Estimates, from a fitted model

Columns: ML-estimated linear thermal expansion coefficient [ppm/K]; ML-estimated Debye temperature [kelvin]; ML-estimated formation enthalpy [eV per atom]
N4SiNi4 = 9.9, 560, -0.31
Na0.98Fe0.61Co0.39O2 = 9.7, 540, -1.74
KZr2InO6 = 6.6, 490, -3.02
Li0.6Co0.96Ni0.04O2 = 13.2, 480, -1.56
Ti6Si2C [P-62m, hexagonal] = 9.4, 590, -0.74
AlSb0.5N0.5 = 7.1, 380, -0.66
Mo0.88V0.12 = 5.9, 450, -0.07
magnesium zirconate = 8.3, 620, -3.52
Cs3Na(WO4)2 = 28.8, 200, -2.34
Na0.98Fe0.8Co0.2O2 = 10.9, 460, -1.77
NaLu(WO4)2 = 10.1, 320, -2.66
CdGa = 28.3, 180, -0.01
barium phosphide = 15.9, 190, -1.18
CaNi = 19.1, 280, -0.10
Eu2ZnF6 [Fm-3m, cubic] = 15.4, 310, -3.69
Co1.25Ge0.9Sn0.1 = 12.8, 390, -0.20
Fe0.28Mn0.72 = 16.6, 420, -0.05
lithium disulfide = 25.1, 400, -1.14
Sr0.04Au0.96 = 14.4, 170, -0.06
Sr0.87Ca0.13CO3 = 22.6, 420, -2.54
SrTi2H2O6 = 11.0, 460, -2.72
Al0.94Tl0.06Ge13 = 8.7, 320, 0.00
Ca2TaN3 = 9.2, 390, -1.42
Bi2ZnS4 = 13.1, 200, -0.50
rubidium tellurate = 27.5, 220, -1.64
Ru3N [Pnma] = 8.2, 400, 0.07